## S5SnY2 (No. 44)
ML-r²SCAN results
formation enthalpy: -1.64 eV per atom